Rough figures, taken from calculations and perturbed at random

## β-Ga2O3, extra O atom between lattice sites as a nearest neighbour of a single H interstitial
approximate HSE06 results
reaction energy gain for H_i(+1) + O_i(+1) → H_i–O_i(+2): -0.63 eV

## zinc-blende GaAs, Sn in place of one Ga atom paired with the Ga vacancy
approximate HSE06 results
remark: Sn_Ga–v_Ga can rearrange into a lower defect; v_Ga can rearrange into a lower defect
pair binding energy (Sn_Ga(+1) + v_Ga(-2) → Sn_Ga–v_Ga(-1)): 1.01 eV

## wurtzite AlN, nearest-neighbor pair of Sc replacing an Al atom and substitutional Hf on the Al sublattice
approximate HSE06 results
energy released by the reaction Hf_Al(-1) + Sc_Al(0) → Hf_Al–Sc_Al(-1): 1.41 eV

## α-Al2O3, germanium on the aluminum site beside carbon at an oxygen site
approximate HSE06 results
remark: C_O–Ge_Al(+3) has rearranged away from the named sites
fixed-charge binding energy (q = +3): 0.36 eV

## monoclinic HfO2 in P21/c, Ti on the Hf sublattice as a nearest neighbour of one Zr atom in place of a host Hf atom
approximate HSE06 results
thermodynamic -1/-2 level above the valence band: 5.22 eV

## monoclinic ZrO2, F interstitial
approximate HSE06 results
remark: the host may rearrange around F_i(0); F_i can rearrange into a lower defect
charge transition level (0/-1) below the conduction band minimum: 3.93 eV

## 4H-SiC, Be occupying one Si site paired with Sc substituting for Si at nearest-neighbour distance
approximate HSE06 results
remark: Be_Si–Sc_Si can rearrange into a lower defect
binding energy for E_F pinned at mid-gap: -0.58 eV

## silicon, extra H atom between lattice sites and a single C atom replacing Si side by side
approximate HSE06 results
binding energy of the complex formed via C_Si(0) + H_i(0) → C_Si–H_i(0): 0.97 eV